Calculated results with some random noise added

Crystal  Space group  System  Method  Remark  Result
β-Ga2O3  C2/m  C on O's site next to Mg on Ga's site  approximate HSE06  -  depth of the 0/-1 level below the CBM 0.41 eV
wurtzite GaN  -  vacancy on the gallium site paired with a fluorine interstitial  approximate HSE06  v_Ga–F_i(-4) may not be converged; v_Ga–F_i can rearrange into a lower defect  -2/-4 thermodynamic level below the CBM 0.9 eV
4H-SiC  -  interstitial O atom next to interstitial N  approximate HSE06  N_i–O_i can rearrange into a lower defect; the host may rearrange around N_i–O_i(+1)  energy of the +1/-1 transition below the conduction band bottom 1.68 eV
α-Al2O3  -  Ca on Al's site next to Hf on Al's site  approximate HSE06  -  -1/-2 level below the conduction band minimum 0.63 eV
zinc-blende InP  -  complex of substitutional O on the P site and O occupying one P site at nearest-neighbour separation  approximate HSE06  -  +2/0 thermodynamic level below the CBM 1.24 eV
α-quartz SiO2  P3221  nearest-neighbour pair of C on the Si sublattice and Mg at a site normally held by Si  approximate HSE06  the host may rearrange around C_Si–Mg_Si(+1); C_Si–Mg_Si can rearrange into a lower defect  +1/0 thermodynamic level below the CBM 6.76 eV
Hf0.5Zr0.5O2 in hafnia's polar orthorhombic form, with Hf and Zr in alternate (001) planes  -  F on O's site next to W on Hf's site  approximate HSE06  some electrons of F_O–W_Hf(-2) may be the host's own; some electrons of F_O–W_Hf(-5) may be the host's own; F_O–W_Hf(-5) may not be converged  E_C − ε(-2/-5) 0.73 eV